Calculated results with some random noise added

formula & space group & case & theory & remark & result \\
\hline
4H-SiC & - & complex of Al on the Si site and interstitial O & approximate HSE06 & - & pair binding energy at total charge -3 -0.49 eV \\
monoclinic HfO2 & P21/c & N atom at an interstitial site beside Ti at a Hf site & approximate HSE06 & Ti_Hf–N_i(+5) may not be converged; Ti_Hf–N_i can rearrange into a lower defect; N_i can rearrange into a lower defect & binding energy (positive if they attract) (Fermi level at the host's own trapped hole's level) 1 eV \\